According to ML-r2SCAN+rVV10, a Pb (001) coating on Sn-terminated CaSnO3 (010) (remark: this method failed a lab check) has a work of separation of 0.81 J/m².

According to ML-r2SCAN+rVV10, a Mo (110) coating on CaTiO3 (100) (remark: this method failed a lab check) has a work of separation of 1.95 J/m².

According to ML-r2SCAN+rVV10, a Co (0001) coating on Ni2Si (101) (remark: this method failed a lab check) has a work of separation of 4.11 J/m².

According to ML-r2SCAN+rVV10, a Ru (0001) coating on Ti2N (111) (remark: this method failed a lab check) has a work of separation of 4.12 J/m².

At the ML-r2SCAN+rVV10 level, RuAl(110) on V2C(111) (ζ-Fe2N structure) (remark: this method failed a lab check) shows a work of separation of 3.91 J/m².

According to ML-r2SCAN+rVV10, a Ni (001) coating on LiYF4 (101) (remark: this method failed a lab check) has a work of separation of 0.63 J/m².

At the ML-r2SCAN+rVV10 level, a Bi (0001) coating on Na2O (111) (remark: this method failed a lab check) shows a work of separation of 0.30 J/m².

At the ML-r2SCAN+rVV10 level, an Ir (001) coating on diamond-structured C (001) (remark: this method failed a lab check) shows a work of separation of 4.55 J/m².

At the ML-r2SCAN+rVV10 level, a Tl (0001) coating on MgO (110) (remark: this method failed a lab check) shows a work of separation of 0.88 J/m².

According to ML-r2SCAN+rVV10, Pb(001) on LaGaO3(100) (orthorhombic perovskite structure) (remark: this method failed a lab check) has a work of separation of 0.52 J/m².

At the ML-r2SCAN+rVV10 level, a Tl (0001) coating on CaO (110) (remark: this method failed a lab check) shows a work of separation of 0.91 J/m².

At the ML-r2SCAN+rVV10 level, an AgMg (110) coating on baddeleyite-structured ZrO2 (111) (remark: this method failed a lab check) shows a work of separation of 1.01 J/m².